Estimates for ideal, clean interfaces

At the surrogate r²SCAN+rVV10 level, the tetragonal MnIr(110)/monoclinic NbSe3(10-1) interface shows a W_sep of 1.68 J/m^2.

At the surrogate r²SCAN+rVV10 level, the cubic Fe(110)/orthorhombic GdScO3(001) interface (remark: this method failed a lab check: work of separation) shows a W_sep of 2.17 J/m^2.

According to surrogate r²SCAN+rVV10, the orthorhombic Fe3Al2Si4(010)/orthorhombic Ca2Si(001) interface (remark: this method failed a lab check: work of separation) has a W_sep of 1.8 J/m^2.

According to surrogate r²SCAN+rVV10, Pnma AlO2H(100) on P4/nmm PrSF(001) has a W_sep of 0.37 J/m^2.

At the surrogate r²SCAN+rVV10 level, the orthorhombic NdScO3(100)/tetragonal SnO(001) interface shows a W_sep of 0.48 J/m^2.

According to surrogate r²SCAN+rVV10, P41212 Ti5Si4(001) on P4/mbm Nb3Si2(100) has a W_sep of 4.62 J/m^2.

According to surrogate r²SCAN+rVV10, the hexagonal ZnO(0001)A/rhombohedral CsICl2(01-12) interface has a W_sep of 0.57 J/m^2.

According to surrogate r²SCAN+rVV10, the cubic YRh2(111)/trigonal Ti6O(10-10) interface has a W_sep of 4.52 J/m^2.

At the surrogate r²SCAN+rVV10 level, the hexagonal ScTe(10-11)/cubic Li(110) interface shows a W_sep of 1.12 J/m^2.

According to surrogate r²SCAN+rVV10, Fm-3m MgS(100) on I-42m Cu2ZnGeS4(001) has a W_sep of 0.82 J/m^2.

At the surrogate r²SCAN+rVV10 level, P63/mmc Ho(10-10) on Pnma IrSi(011) shows a W_sep of 4.11 J/m^2.

At the surrogate r²SCAN+rVV10 level, the cubic Rb3AuO(110)/orthorhombic ZnAs(010) interface shows a W_sep of 0.51 J/m^2.